# Output of a DFT surrogate for possibly hypothetical materials

crystal	space group	functional	plasma frequency [eV]
CoCr2Se4	Fd-3m, cubic	ML-r²SCAN	1.10
Ca2InPt4Si3	P-4m2, tetragonal	ML-r²SCAN	4.79
Rh2IrSi	I4/mmm	ML-r²SCAN	5.22
ordered Hf6.5Zr1.5Zn6Ge	Fmm2, orthorhombic	ML-r²SCAN	2.27
MgNi2PtSc4	R-3m, rhombohedral	ML-r²SCAN	3.82
AsPU	P4/nmm, tetragonal	ML-r²SCAN	1.94
Ba5Ag4Zn	P4/mmm	ML-r²SCAN	4.07
ErGa4Ti2	I4/mmm, tetragonal	ML-r²SCAN	3.03